# ML estimates for possibly hypothetical materials

At the ML-r2SCAN level, the cubic perovskite rubidium strontium fluoride(210) surface (from the bulk band edges) shows an ionization energy of 6.68 eV.
At the ML-r2SCAN+rVV10 level, V (110) deposited on Si2N2O (110) (sinoite type) (remark: this method failed a lab check) shows a work of separation of 2.94 J/m².
According to ML-r2SCAN, a-SiO2/(Cs,V)O_x/a-HfO2 (Cs:V = 50:50 in the interlayer) (remark: a learned potential made the glass; this method failed a lab check; the HfO2 is largely crystalline) has a threshold shift of -1.273 V.
According to ML-r2SCAN, a-SiO2/(Lu,Bi)O_x/a-HfO2 (Lu:Bi = 50:50 in the interlayer) (remark: a learned potential made the glass; this method failed a lab check; the HfO2 is largely crystalline) has a threshold shift of -0.509 V.
According to ML-HSE06 + spin-orbit coupling, the In0.125Ga0.875As0.375Sb0.625/GaP heterojunction, (001) orientation, at the in-plane lattice constant of InP (remark: this method failed a lab check) has an electron barrier from the first layer into the second of -0.13 eV.
According to ML-r2SCAN, Ag2HgSnS4 [I-42m] (remark: without LO-TO splitting) has a top optical phonon of 338 cm-1.
At the ML-r2SCAN+rVV10 level, Cs2RbAu3Sb2 [Pnma] shows an estimated band gap of 1.34 eV.
According to ML-r2SCAN with HSE06's shift, melt-quenched amorphous Ge55S31Sb14 (remark: a learned potential made the glass; this method failed a lab check) has an estimated Tauc gap of 0.45 eV.
According to ML-r2SCAN+rVV10 with HSE06 band edges, Pnma CaSc2O4(001) on Fd-3m ZnAl2O4(100) has a valence offset (film less substrate) of 0.76 eV.
According to ML-r2SCAN+rVV10, CuAu (101) deposited on B-terminated HfB2 (0001) (aluminium diboride type) (remark: this method failed a lab check) has a work of separation of 3.29 J/m².
At the ML-r2SCAN level, amorphous Si81Sr15Ni4 oxynitride with 11% N (remark: a learned potential made the glass) shows a static dielectric constant of 6.11.
According to ML-HSE06, LuO6Rb3Sc2 [P6_3/mcm] has an estimated band gap of 4.94 eV.